# Predictions of a model fitted to DFT (not first-principles results)

Task: estimate the ML-r²SCAN, quasi-harmonic to first order result for Si3Te4 [I4/mmm].
Answer: mean linear thermal expansion at 300 K by r2SCAN 17.9 10⁻⁶/K

Task: estimate the ML-hybrid DFT (HSE06) result for CaMnV<sub>2</sub>O<sub>7</sub> [No. 14].
Answer: estimated band gap 2.99 eV

Q: What does ML-DFT (r2SCAN) give for MnCoRuLi [No. 216]?
A: The energy of formation is 0.12 eV/atom.

Q: What does ML-DFT (r2SCAN) give for In<sub>5</sub>S<sub>5</sub>Br [No. 31] (evaluated at temperature T = 300 K)?
A: The isotopically pure lattice thermal conductivity is 0.63 W/(m K).

Q: What does ML-DFT (r2SCAN) give for Ag<sub>2</sub>MnCr<sub>2</sub>Se<sub>6</sub> [No. 8]?
A: The bulk modulus is 55 GPa.

Q: What does ML-r²SCAN+rVV10 give for BaPbMgSnTe<sub>4</sub> [No. 99]?
A: The energy of formation is -0.93 eV/atom.

Task: estimate the ML-DFT (r2SCAN) result for Mg<sub>5</sub>HfO<sub>4</sub>(BO<sub>3</sub>)<sub>2</sub> [No. 10] (remark: without LO-TO splitting).
Answer: top optical phonon 1423 cm-1

Q: What does ML-DFT (r2SCAN) give for a dilute Au solute in Zr [P63/mmc]?
A: The heat of solution from its element is -0.70 eV.

Q: What does ML-r²SCAN+rVV10 with HSE06 band edges give for a Be(0001)/matlockite-type LaOBr(001) stack?
A: The electron barrier is 2.66 eV.

Q: What does ML-DFT (r2SCAN) give for Y3In2CuTe6 [P2/c]?
A: The electronic permittivity is 11.1.

Task: estimate the ML-DFT (r2SCAN) result for RaSr<sub>4</sub>Al<sub>2</sub>Sb<sub>2</sub>O<sub>14</sub> [No. 12].
Answer: electronic permittivity 4.24

Task: estimate the ML model of a learned potential result for (SiO<sub>2</sub>)<sub>0.621</sub>(La<sub>2</sub>O<sub>3</sub>)<sub>0.149</sub>(MgO)<sub>0.23</sub> glass.
Answer: density 3.67 g/cm³

Q: What does ML-r²SCAN with HSE06 band edges give for a gallium self-interstitial (Ga<sub>i</sub>) in Ga<sub>4</sub>PbO<sub>8</sub> [No. 12] (in the growth environment that most promotes this defect) (remark: further charges may be stable)?
A: The formation energy with Fermi level in mid gap is 0.20 eV.

Task: estimate the ML-DFT (r2SCAN) result for Mg<sub>2</sub>AgPd<sub>3</sub> [No. 194].
Answer: estimated band gap 0.00 eV

Task: estimate the ML-DFT (r2SCAN) result for the (001) surface of Hf3Ti3Co7NiMo3 [P4mm].
Answer: surface energy 2.49 J/m2

Q: What does ML-hybrid DFT (HSE06) give for a (10-1)-oriented Mg<sub>10</sub>Ni<sub>3</sub>O<sub>16</sub> surface [No. 12] (from the bulk band edges)?
A: The ionization energy is 6.76 eV.

Q: What does ML-DFT (r2SCAN) give for In3AlP4 [Cm]?
A: The shear modulus is 38.0 GPa.

Q: What does ML-DFT (r2SCAN) give for PtGe on AlGaN<sub>2</sub>(000-1)?
A: The interface energy is 1.82 J/m².

Task: estimate the ML-DFT (r2SCAN) result for a (10-14)-oriented Ti<sub>2</sub>TaW<sub>6</sub> surface [No. 160].
Answer: surface energy 3.36 J/m2

Q: What does ML-DFT (r2SCAN) give for Cu<sub>10</sub>Ge<sub>85</sub>O<sub>5</sub> glass (at.%, 2.374 g/cc) (remark: a learned potential made the glass)?
A: The static dielectric constant is 22.9.

Q: What does ML-hybrid DFT (HSE06) give for MnScTlF<sub>6</sub> [No. 149]?
A: The electronic permittivity is 2.28.

Q: What does ML-DFT (r2SCAN) give for a (130)-oriented SrLuO<sub>2</sub>Br surface [No. 63] (from the bulk band edges)?
A: The ionization energy is 5.01 eV.

Task: estimate the ML-r²SCAN and r²SCAN+rVV10 result for YCrNbO<sub>7</sub> [No. 2].
Answer: electronic permittivity 3.98

Q: What does ML-r²SCAN+rVV10 give for Cu12OsI9Br7 [Cc] (at 300 K)?
A: The isotopically pure lattice thermal conductivity is 0.58 W/(m K).

Q: What does ML-r²SCAN+rVV10 give for (SiO<sub>2</sub>)<sub>0.645</sub>(ZrO<sub>2</sub>)<sub>0.28</sub>(Al<sub>2</sub>O<sub>3</sub>)<sub>0.075</sub> glass (remark: a learned potential made the glass)?
A: The density is 3.06 g/cm³.

Q: What does ML-r²SCAN+rVV10 give for NdSF(001)/AlGaAs<sub>2</sub>(100) [zincblende (110)] (remark: this method failed a lab check)?
A: The work of separation is 0.79 J/m².

Q: What does ML-HSE06 with spin–orbit coupling give for the Al<sub>0.6875</sub>Ga<sub>0.3125</sub>As<sub>0.5</sub>Sb<sub>0.5</sub>–In<sub>0.4375</sub>Al<sub>0.5625</sub>As<sub>0.875</sub>Sb<sub>0.125</sub> heterointerface (substrate: GaAs(001)) (remark: this method failed a lab check)?
A: The hole barrier from the first layer into the second is 0.26 eV.

Q: What does ML-DFT (r2SCAN) give for Ni<sub>3</sub>IrCu<sub>2</sub> [No. 70]?
A: The phonon-limited resistivity at 300 K is 17.0 μΩ cm.

Q: What does ML-hybrid DFT (HSE06) give for K2TiSe3 [Cmc21]?
A: The estimated band gap is 1.97 eV.

Task: estimate the ML-r²SCAN+rVV10 with HSE06 band edges result for a Ga(010)/B-type pentoxide-type Nb<sub>2</sub>O<sub>5</sub>(110) stack.
Answer: electron barrier 0.74 eV

Task: estimate the ML-r²SCAN+rVV10 result for NdBiS<sub>3</sub> [No. 160].
Answer: mean electron mass 0.53 m_e

Task: estimate the ML-r²SCAN+rVV10 result for an Ag(111)/scheelite-type CaWO<sub>4</sub>(001) stack (remark: this method failed a lab check).
Answer: work of separation 0.45 J/m²